At the ML-GW (G0W0@r²SCAN) level, Li₄V₃OF₁₁ (P1) shows a predicted band gap Eg of 3.17 eV.
According to ML-r²SCAN+rVV10, Ga₂₁Ge₁₉Se₃₂Te₂₈ glass (remark: a learned potential made the glass) has an elastic modulus (E) of 27.5 GPa.
According to ML-HSE06 with spin–orbit coupling, the MgSe/GaSb₀.₇₅As₀.₂₅ heterojunction on a (001) GaSb substrate (remark: this method failed a lab check) has a valence band discontinuity ΔEv (positive if higher in the first layer) of -2.19 eV.
At the ML-r²SCAN+rVV10 with HSE06 band edges level, the ML SnSe₂/RuO₂(110) interface (remark: this method failed a lab check) shows an n-type Schottky barrier of 0.43 eV.
At the ML-DFT (r2SCAN) level, K₃BO₃ (P2₁/c) shows an ion-clamped dielectric constant (r²SCAN) of 2.46.
According to ML-DFT (r2SCAN), the interface between ErS and AlN(000-1) has an energy per unit interface area of 1.24 J/m².
At the ML-DD-RSH-CAM with spin-orbit coupling level, SrSnO2 (P3m1) shows a predicted band gap Eg of 3.29 eV.
At the ML-r²SCAN+rVV10 level, the Mo(100) (Im-3m)/K₂HgO₂(001) (I4/mmm) interface, lattice match 2 (remark: this method failed a lab check) shows a work of interfacial separation of 1.96 J/m².
According to ML-r²SCAN and r²SCAN+rVV10, Na₂Co₂Cu₂Ge₂S₁₃ (C2/m) has a high-frequency dielectric constant of 8.01.
According to ML-r²SCANh, MnCdP₄ (P4₁) has a high-frequency dielectric constant of 13.2.
According to ML-HSE06 with spin–orbit coupling, the Al₀.₃₁₂₅In₀.₆₈₇₅P/Ga₀.₀₆₂₅Al₀.₉₃₇₅As heterojunction on a (001) InP substrate (remark: this method failed a lab check) has a valence band discontinuity ΔEv (positive if higher in the first layer) of -0.16 eV.
At the ML-DFT (r2SCAN) level, the NaCl-type radium oxide(100) surface shows an ionization energy of 2.89 eV.
According to ML-DFT (r2SCAN), In₂GeO₄(CO₃) (P-1) has a static relative permittivity of 10.4.
According to ML-DFT (r2SCAN), amorphous Ge28Ga28Se23Te21 (remark: a learned potential made the glass) has a static dielectric constant ε0 of 17.5.
At the ML-r²SCAN with HSE06 band edges level, H in an interstitial position (Hᵢ) in yttrium vanadate (I4₁/a) (in the growth that favours it most) (remark: further charges may be stable) shows an energy of defect formation with the Fermi level at the gap centre of 0.36 eV.
According to ML-r²SCAN+rVV10, the Nb-ended 211 MAX-type Nb₂AlC(0001)/Li(110) interface (remark: this method failed a lab check) has a work of separation (WoS) of 2.24 J/m².
At the ML-r²SCAN with HSE06 band edges level, the interface between HfGa₃ and β-Ga₂O₃(001) (remark: this method failed a lab check) shows an n-type Schottky barrier of 0.08 eV.
At the ML-r²SCAN with HSE06's shift level, Zr₀.₅₆Lu₀.₄₄OxNy glass (N/(N+O) = 0.5) (remark: a learned potential made the glass; this method failed a lab check) shows a predicted Tauc gap of 3.06 eV.
According to ML-DFT (r2SCAN), the (011) surface of AsPSe3 (P21/c) (from the bulk band edges) has an ionization energy of 5.68 eV.
At the ML-r²SCAN+rVV10 with HSE06 band edges level, the ML ZrS₂/Ta₂Se interface (remark: this method failed a lab check) shows an n-type Schottky barrier of 0.26 eV.
According to ML-HSE06 with spin–orbit coupling, the Si₀.₄₆₈₇₅Ge₀.₅Sn₀.₀₃₁₂₅/Ge heterojunction on a (001) Si₀.₃₇₅Ge₀.₆₂₅ substrate (remark: this method failed a lab check) has a conduction band discontinuity ΔEc (positive if higher in the second layer) of 0.20 eV.
At the ML-DFT (r2SCAN) level, the (411) surface of CaNi4Au3O12 (Im-3) shows a surface formation energy of 1.44 J/m².
At the ML-r²SCAN+U level, Sr₄LaTi₅O₁₅ (Pnma) shows a ħω_p of 2.02 eV.
According to ML-DFT (r2SCAN), the SrPbTeO₆(0001) surface (P312) has an ionization energy of 5.21 eV.
According to ML-DFT (r2SCAN), the Tc₃InO(112) surface (Pnma) has a surface formation energy of 1.43 J/m².
According to ML-DFT (r2SCAN), GdPdZn (Pnma) has a ħω_p of 3.74 eV.
At the ML-DFT (r2SCAN) level, Co₄₂N₁₃Ti₁₄W₃₁ glass (remark: a learned potential made the glass) shows a formation energy per atom (E_form) of -0.02 eV per atom.
At the ML-r²SCAN+rVV10 with HSE06 band edges level, the LaLuO₃(100) (Pnma)/PtGeSe(010) (Pca2₁) heterointerface shows a valence band discontinuity ΔEv (positive if higher in the film) of -1.77 eV.
According to ML-DFT (r2SCAN), the Zr₈N₅(111) surface (C2/m) has a work function φ of 3.22 eV.
According to ML-r²SCAN+rVV10, Ga₇₇N₂₃ glass (2.589 g/cc) (remark: a learned potential made the glass) has a formation energy per atom (E_form) of -0.06 eV per atom.
At the ML-DFT (r2SCAN) level, V₁₅Zn₃FeSi₂Ni (Amm2) shows a predicted band gap Eg of 0.00 eV.
At the ML-DFT (r2SCAN) level, the interface between Y₂C and CdS(0001) shows an energy per unit interface area of -3.34 J/m².